Estimates from a network trained on simulations:

ML-r²SCAN+rVV10 gives fcc Cu(111) deposited on palmierite-type Ba<sub>3</sub>V<sub>2</sub>O<sub>8</sub>(01-12) an interfacial dipole shift of 1.99 eV.